Approximate values from a learned model for materials that may not exist

ML-r²SCAN run on Zr5ZnBi8Rh2 [#12] finished: predicted energy gap = 0.00 eV
ML-r²SCAN run on K2BeGeS4 [#70] finished: predicted energy gap = 3.04 eV
ML-r²SCAN run on Fe7Pt3 [#2] finished: predicted energy gap = 0.00 eV
ML-r²SCAN run on Hf5As4 [#164] finished: predicted energy gap = 0.00 eV